Rough figures, taken from calculations and perturbed at random

With approximate HSE06 hybrid DFT, we obtain for a complex of interstitial Li and an Y-on-Hf substitution in monoclinic hafnia [P2_1/c] a binding energy (positive if they attract) (Y_Hf(-1) + Li_i(+1) → Y_Hf–Li_i(0)) of 0.37 eV.
Calculations on an oxygen divacancy in β-gallium(III) oxide with approximate HSE06 hybrid DFT yield a transition level below conduction band (+2/0) of 1.01 eV.
Calculations on a complex of a Zr-on-Al substitution and a Ge-on-Al substitution in alpha-aluminum oxide with approximate HSE06 hybrid DFT (remark: some electrons of Ge_Al–Zr_Al(-3) may be the host's own) yield a transition level above valence band (-2/-3) of 8.29 eV.